Estimated by a model fitted to DFT

With ML-estimated r2SCAN+rVV10, we obtain for a cubic YB₁₂ (110)/tetragonal Nb₅Te₄ (100) junction a work of separation of 1.2 J/m².
With ML-estimated r2SCAN+rVV10, we obtain for P63/mmc InGaO3(11-20) on I4/m Ba2CaWO6(110) a work of separation of 2 J/m².
With ML-estimated r2SCAN+rVV10, we obtain for Cd (0001) bonded to YTaO₄ (010) (remark: this method failed a lab check: a work of adhesion's change between two substrates) a work of separation of 0.5 J/m².
With ML-estimated r2SCAN+rVV10, we obtain for a tetragonal InBi (001)/wurtz-stannite AgCd₂GaS₄ (100) junction (remark: this method failed a lab check: work of separation) a work of separation of 0.5 J/m².
With ML-estimated r2SCAN+rVV10, we obtain for a D022 NbGa₃ (112)/orthorhombic ScSi (111) junction a work of separation of 2.4 J/m².
Calculations on a L12 NbIr₃ (110)/hexagonal Zr₅Ge₃ (101̄0) junction with ML-estimated r2SCAN+rVV10 yield a work of separation of 5.4 J/m².
With ML-estimated r2SCAN+rVV10, we obtain for a cubic LaTe (100)/δ-NbN (100) junction a work of separation of 1.2 J/m².
Calculations on P-6m2 MoP(10-11) on P6/mmm NbB2(10-11) with ML-estimated r2SCAN+rVV10 yield a work of separation of 4.2 J/m².
With ML-estimated r2SCAN+rVV10, we obtain for a hexagonal Cr₂AlC (0001)/hexagonal TaSi₂ (0001) junction a work of separation of 5.7 J/m².
With ML-estimated r2SCAN+rVV10, we obtain for a tetragonal BaCu₂O₂ (112)/trigonal CaMg₂As₂ (101̄1) junction a work of separation of 0.9 J/m².
With ML-estimated r2SCAN+rVV10, we obtain for Pm-3m SrTl(110) on P4/nmm InBi(001) a work of separation of 0.9 J/m².
With ML-estimated r2SCAN+rVV10, we obtain for Pt (111) bonded to TaSi₂ (101̄1) (remark: this method has passed no lab check, and failed one on pairs that react) a work of separation of 4.4 J/m².
With ML-estimated r2SCAN+rVV10, we obtain for Pca21 CoAsS(100) on P4/nmm WO3(001) a work of separation of 0.8 J/m².
Calculations on I4/mmm In(101) on Aem2 Bi2TeO5(100) with ML-estimated r2SCAN+rVV10 (remark: this method failed a lab check: work of separation) yield a work of separation of 0.5 J/m².
With ML-estimated r2SCAN+rVV10, we obtain for Pm-3m ScF3(100) on P4/nmm BiOCl(001) a work of separation of 0.4 J/m².
Calculations on a cubic MgAu (100)/hexagonal Hf₅Ge₃ (101̄0) junction with ML-estimated r2SCAN+rVV10 yield a work of separation of 3.2 J/m².